| formula | symmetry | system | method | remark | result |
|---|---|---|---|---|---|
| ZrScAl4 | Pmma | - | ML-DFT-r2SCAN | - | predicted band gap 0.00 eV |
| chromium | #213 | single strontium impurity atom | ML-DFT-r2SCAN | - | heat of solution from its element 5.59 eV |
| SrCa2Si2 | #139 | neutral missing Sr atom, under strontium-rich conditions | ML-DFT-r2SCAN | - | defect formation energy 2.33 eV |
| NiPd6B | #148 | (10-11) surface plane | ML-DFT-r2SCAN | - | surface energy 1.61 J/m2 |
| Rb2Mg3Br8 | #166 | (0001) surface plane | ML-DFT-r2SCAN | - | ionization energy 4.92 eV |
| double-layer Bi | - | - | ML-r2SCAN+rVV10 | this method failed a lab check | work of separation 0.374 J/m² |
| Nb3BAs | #63 | - | ML-DFT-PBEsol | - | energy of formation -0.71 eV/atom |
| Mn2PdBi2 | #8 | (010) surface plane | an ML model of the study of adsorption in HSE06 (starting from r2SCAN+rVV10's structures) | - | adsorption energy of H by HSE06 -0.12 eV |
| Zr2Ag on top of AlAs (001) | - | - | ML-r2SCAN with HSE06 band edges | this method failed a lab check | electron barrier 0.60 eV |
| KLiCu2Te2 | #12 | - | ML-DFT-r2SCAN | - | electronic permittivity 6.78 |
| Te0.51As0.24Ge0.21Al0.04 glass | - | - | ML-r2SCAN+D3 | a learned potential made the glass | formation energy 0.05 eV/atom |
| NdB6 (111) [Pm-3m] on a CaWO4 (101) [I41/a] substrate | - | - | ML-r2SCAN+rVV10 with HSE06 band edges | this method failed a lab check; 4f levels left out | electron barrier 1.12 eV |
| PbWO4 (001)/W (110) interface | - | - | ML-r2SCAN+rVV10 with HSE06 band edges | - | electron barrier 1.51 eV |
| Mn3FeB2 | #42 | (013) surface plane | ML-r2SCAN+rVV10 | - | work function 4.54 eV |
| RuSeS | #198 | interstitial H atom | ML-DD-RSH-CAM | further charges may be stable | transition level above valence band (+1/0) 1.34 eV |
| RbCuNpS3 | #63 | - | ML-DFT-HSE06 | - | predicted band gap 2.05 eV |
| GaAs0.125Sb0.875/MgS0.5Se0.5 on GaAs(110) | - | - | ML-HSE06 + spin-orbit coupling | this method failed a lab check | hole barrier from the first layer into the second 2.54 eV |
| CsTiBr3 | #2 | (010) surface plane, from the bulk band edges | ML-DFT-HSE06 | - | ionization energy 4.18 eV |
| Al0.875Ga0.125As/GaAs0.125P0.875 on InP(001) | - | - | ML-HSE06 + spin-orbit coupling | this method failed a lab check | electron barrier from the first layer into the second -0.26 eV |
| LaRh2 on 6H-SiC(0001) | - | - | ML-DFT-r2SCAN | - | interface energy 0.91 J/m² |
| MgIn on top of 6H-SiC (0001) | - | - | ML-DFT-r2SCAN | - | interface energy 1.45 J/m² |
| AgGa14Al | #11 | - | ML-DFT-r2SCAN | - | plasma frequency 7.05 eV |
| CuPd(110) on Ta2Si(112) (CuAl2 structure) | - | - | ML-r2SCAN+rVV10 | this method failed a lab check | work of separation 4.12 J/m² |
| Mg2Si (110) [Fm-3m] grown on Ge (110) [Fd-3m], lattice match 2 | - | - | ML-r2SCAN+rVV10 with HSE06 band edges | - | valence offset (film less substrate) -0.44 eV |
| (Gd,W)Ox-inserted amorphous SiO2/HfO2 at a cation dose of 3.6×10¹⁴ cm⁻² (50% Gd, 50% W) | - | - | ML-DFT-r2SCAN | a learned potential made the glass; this method failed a lab check; the HfO2 is largely crystalline | threshold shift -0.251 V |
| cadmium bromide | #166 | - | ML-r2SCAN+rVV10 | - | hole mass 1.81 m_e |
| ZnGeAs2 (110) [I-42d] with a ScF3 (110) [Pm-3m] overlayer | - | - | ML-r2SCAN+rVV10 | this method failed a lab check | work of separation 0.78 J/m² |
| Ag3B5O9 | #19 | - | ML-DFT-r2SCAN | without LO-TO splitting | top optical phonon 1409 cm-1 |
| GdDy3O6 | #60 | temperature: 300 | ML-DFT-r2SCAN | - | mean lattice thermal conductivity with one isotope of each element at 300 K by the Boltzmann equation in r2SCAN 6.5 W/(m K) |
| Ca9Zn6As10 | #215 | - | ML-DFT-r2SCAN | - | predicted band gap 0.84 eV |
| V12WSi3 | Pmmm | - | ML-DFT-r2SCAN | - | shear modulus 91 GPa |
| CdGe2As2Br2 | #166 | - | ML-r2SCAN+rVV10 | - | energy of formation -0.44 eV/atom |